These calculated values have been blurred a little, so none is exact

| Formula | Symmetry | Case | Functional | Remark | Result |
|---|---|---|---|---|---|
| alpha-quartz SiO2 | P3221 | P atom occupying a Si site beside As in place of one Si atom | approximate HSE06 | the host may rearrange around As_Si–P_Si(0) | transition level for +2/0 relative to the VBM 2.22 eV |
| monoclinic HfO2 | - | Ta on Hf's site | approximate HSE06 | - | (0/-1) level measured from the valence band maximum 5.4 eV |
| ZB GaAs | - | N_As substitutional defect as a nearest neighbour of the S-on-As substitution | approximate HSE06 | the host may rearrange around N_As–S_As(-1) | +1/-1 ionization level above the VBM 1.16 eV |
| Hf0.5Zr0.5O2 in hafnia's polar orthorhombic form, with Hf and Zr in alternate (001) planes | - | Ga replacing a Hf atom next to a vacant O site | approximate HSE06 | - | location of ε(-2/-3) above the valence band edge 4.58 eV |
| diamond cubic Si | Fd-3m | S_Si-O_i pair | approximate HSE06 | - | thermodynamic +1/0 level above the valence band 0.8 eV |
| hexagonal La2O3 | - | N on O's site next to a vacancy of O | approximate HSE06 | a level of N_O–v_O may be missing | (+4/+2) level measured from the valence band maximum 1.9 eV |
| α-Al2O3 | R-3c | interstitial O | approximate HSE06 | the host may rearrange around O_i(+2) | +2/+1 thermodynamic level (from VBM) 0.23 eV |
| wurtzite GaN | P63mc | As on N's site next to Be on Ga's site | approximate HSE06 | As_N–Be_Ga can rearrange into a lower defect | position of the +2/+1 level above the VBM -0.06 eV |